SiGe(110) [F-43m] deposited on ZnAs2(100) [P21/c]
functional: ML-r²SCAN+rVV10 with HSE06 band edges
barrier height for holes going from SiGe to ZnAs2: 0.16 eV

amorphous La0.8P0.2O1.7 on Ge
functional: ML-r²SCAN with hybrid band edges
remark: a learned potential made the glass; this method failed a lab check
conduction-band offset ΔEc (barrier for electrons): 3.24 eV

Pnma Bi2S3(100) on Fm-3m CdF2(111)
functional: ML-r²SCAN+rVV10
remark: this method failed a lab check
work of separation: 0.38 J m⁻²

amorphous Si18Sn12Ga8S62
functional: ML-hybrid DFT (HSE06)
remark: a learned potential made the glass
estimated bandgap without tail states: 2.89 eV

Sc3Mg4S8 (C2/m)
functional: ML-r²SCAN+D4
bulk modulus B0: 80 GPa

HfSrN2 (P4/nmm), oxygen at the nitrogen position (O_N)
functional: ML-r²SCAN with HSE06 band edges
remark: further charges may be stable
transition level ε(0/−) measured from the VBM: 2.76 eV

Sn3GeO8 (Immm), antimony at the tin position (Sb_Sn), growth conditions most conducive to defect formation
functional: ML-r²SCAN with HSE06 band edges
remark: further charges may be stable
ΔHf (EF = E_VBM + Eg/2): -1.51 eV

HfMnZr (P-62c)
functional: ML-DFT (r2SCAN)
resistivity ρ at 300 K: 173 μΩ cm

Pt2Ni (013) (P2/c)
functional: ML-RPBE
Ead of N using RPBE: 0.39 eV

Au(001) on AlF3(11−20) (rhombohedral trifluoride structure)
functional: ML-r²SCAN+rVV10 with HSE06 band edges
electron Schottky barrier: 1.99 eV

PtGe2 on diamond(001)
functional: ML-r²SCAN with HSE06 band edges
remark: this method failed a lab check
electron Schottky barrier: 4.65 eV

ZrIr2 on top of AlGaAs2(110)
functional: ML-r²SCAN with HSE06 band edges
remark: this method failed a lab check
electron Schottky barrier: 0.68 eV

a-Nb0.8Al0.2O2.3 on top of 1L WSe2
functional: ML-r²SCAN with hybrid band edges
remark: a learned potential made the glass; this method failed a lab check
conduction-band offset ΔEc (barrier for electrons): -0.33 eV

Tb4Y6Mo3S2O30 (P42/mnm), (100) surface, from the bulk band edges
functional: ML-DFT (r2SCAN)
remark: 4f levels left out
ionization potential (IP): 6.79 eV

BeMgSb4 (F222), temperature: 300
functional: ML-DFT (r2SCAN)
r2SCAN-BTE orientationally averaged lattice thermal conductivity at 300 K in the isotopically pure limit: 5.1 W/mK

junction between La0.5Bi0.5Al0.75Sc0.25O3 and SrTi0.75Zr0.25O3 on NdScO3(001)
functional: an ML model of a dielectric-dependent hybrid + spin-orbit coupling
remark: this method failed a lab check
barrier height for electrons going from La0.5Bi0.5Al0.75Sc0.25O3 to SrZr0.25Ti0.75O3: -0.72 eV

GaInHgTe4 (100) (I-4)
functional: ML-r²SCAN+rVV10
ionization potential (IP): 5.45 eV

In5Ni10Nb3Ti2 (Immm)
functional: ML-DFT (r2SCAN)
G-modulus: 50 GPa

As4Nb3Tc (116) (I4/mmm)
functional: ML-DFT (r2SCAN)
surface energy: 1.05 J m⁻²

VSrO3I (Pnma)
functional: ML-DFT (r2SCAN)
bulk modulus B0: 37.6 GPa

P3221 SiO2(01-11) on P-3m1 Hf2N2S(01-11), fit 3
functional: ML-r²SCAN+rVV10
remark: this method failed a lab check
work of separation: 1.95 J m⁻²

Ni3As8Au2O8F2 (P-1)
functional: ML-r²SCAN+U
estimated Eg: 1.60 eV

dipotassium tritelluride (110) (Cmc21), from the bulk band edges
functional: ML-r²SCAN+rVV10
ionization potential (IP): 4.37 eV

amorphous Se50As39In11
functional: ML-DFT (r2SCAN)
remark: a learned potential made the glass
εs: 14.9

Ru2La4Sb (Cmcm)
functional: ML-DFT (r2SCAN)
ΔHf: -0.61 eV atom⁻¹

SrRh2SnBi (P4/nmm), (201) surface
functional: ML-DFT (r2SCAN)
work function Φ: 3.56 eV

a-HfO2–crystalline Mo3WN4 interface, with 4.5 interfacial O atoms per nm²
functional: ML-DFT (r2SCAN)
remark: a learned potential made the glass; this method failed a lab check
effective work function: 4.97 eV

Sc2O3(110) [Ia-3] on a Bi2S3(100) [Pnma] substrate
functional: ML-r²SCAN+rVV10
remark: this method failed a lab check
work of separation: 0.54 J m⁻²

Rh5Ir3Zr3Hf (P31m)
functional: ML-DFT (r2SCAN)
ΔHf: -0.84 eV atom⁻¹

Be8Ge8BiAs3P12 (C2)
functional: ML-DFT (r2SCAN)
remark: without LO-TO splitting
ω_max(Γ): 576 cm-1

WSi2(110)/1L PtTe2
functional: ML-r²SCAN+rVV10
unrelaxed work of adhesion: 1.37 J m⁻²

Au3Dy4Ac8Na3O24 (R3)
functional: ML-DFT (r2SCAN)
electron effective mass: 2.05 mₑ